Estimates from a network trained on simulations for materials that may not exist.

potassium chloride (001) (rock salt structure) with a nickel(111) overlayer by ML-r2SCAN+rVV10 (remark: this method failed a lab check) → work of separation 0.5 J/m²
In₂SnMoO₈ [#65], oxygen-site vacancy, in the growth limit that most favours this defect by ML-r2SCAN with HSE06 band edges (remark: further charges may be stable) → formation energy with Fermi level in mid gap -1.1 eV
Ba₂Mn₂AlFeF₁₄ [#166] by ML-HSE06 hybrid DFT → predicted band gap 3.0 eV
silver indium telluride (001)/Ga₂AsP(100) [zincblende (110)] interface by ML-r2SCAN+rVV10 (remark: this method failed a lab check) → work of separation 0.7 J/m²
Ga₇LaP₈ [#63], phosphorus antisite on the lanthanum site by ML-HSE06 hybrid DFT (remark: further charges may be stable) → transition level above valence band (+1/0) 0.5 eV
Ca2PdZn [P21/m] by ML-r2SCAN meta-GGA → formation energy -0.5 eV per atom
CrTa₂O₇ [#119], (213) surface by ML-r2SCAN meta-GGA → surface energy 0.9 J/m²
silver(111)/cubic boron nitride (100) stack, fit 2 by ML-r2SCAN+rVV10 with HSE06 band edges (remark: this method failed a lab check) → electron barrier 3.2 eV